| compound | theory | remark | separation work [J/m2] |
|---|---|---|---|
| film of orthorhombic ZrPtGe (001) on cubic BeSe (111)A, fit 2 | ML-r2SCAN+rVV10 | this method failed a lab check | 1.52 |
| film of cubic RbF (100) on scheelite-type CaWO4 (001) | ML-r2SCAN+rVV10 | this method failed a lab check | 0.48 |
| Pm-3m SrTiO3(110) on Pnma MoO3(100), fit 2 | ML-r2SCAN+rVV10 | this method failed a lab check | 0.34 |
| film of chalcopyrite CaGeN2 (110) on bixbyite Lu2O3 (100) | ML-r2SCAN+rVV10 | this method failed a lab check | 1.98 |
| I41/a BaWO4(001) on I-42d SiO2(001) | ML-r2SCAN+rVV10 | this method failed a lab check | 1.95 |
| P63/mmc Ta2GaC(0001) on I41/amd YVO4(100) | ML-r2SCAN+rVV10 | this method failed a lab check | 2.19 |
| R3m GeTe(11-20) on P4/nmm BiOCl(001) | ML-r2SCAN+rVV10 | this method failed a lab check | 0.25 |
| film of MgCu2-type NdPt2 (110) on hexagonal MoTe2 (0001), fit 2 | ML-r2SCAN+rVV10 | this method failed a lab check | 1.12 |
| Pnma SrRuO3(010) on P6/mmm SrAg5(0001) | ML-r2SCAN+rVV10 | this method failed a lab check | 2.39 |
| film of cubic LaPb3 (111) on B32 LiGa (111) | ML-r2SCAN+rVV10 | this method failed a lab check | 0.99 |
| I4/m Nb5Se4(100) on Fd-3m ZrMo2(100) | ML-r2SCAN+rVV10 | this method failed a lab check | 2.32 |
| Fm-3m NiSi2(111) on Fd-3m Ge(100) | ML-r2SCAN+rVV10 | this method failed a lab check | 1.72 |
| film of cubic HoTe (100) on cubic Si (100) | ML-r2SCAN+rVV10 | this method failed a lab check | 1.53 |
| film of half-Heusler NbFeSb (110) on cubic CeO2 (111) | ML-r2SCAN+rVV10 | this method failed a lab check | 2.17 |
| film of body-centered cubic W (110) on zircon-type ThSiO4 (100) | ML-r2SCAN+rVV10 | this method failed a lab check | 1.52 |
| film of tetragonal MoSi2 (001) on tetragonal PbTiO3 (100) | ML-r2SCAN+rVV10 | this method failed a lab check | 1.79 |